ML estimates for real and hypothetical materials (not simulated directly):

[ML-DFT (r2SCAN)] VSnRhAl (space group Pmmm): interband ε2 (0.75 eV) = 28.6